# Properties predicted by machine learning for known or invented materials (not calculations)

We ran ML-r²SCAN on strontium samarium tantalum oxide (Sr$_{2}$SmTaO$_{6}$) (space group C2/m) and found that its hole effective mass m$_{p}$* is 3.3 m₀.

When amorphous SiO2/HfO2 with an oxide layer of 75% V and 25% Sr is calculated with ML-r²SCAN (remark: a learned potential made the glass; this method failed a lab check; the HfO2 is largely crystalline), the shift in threshold voltage is -0.470 V.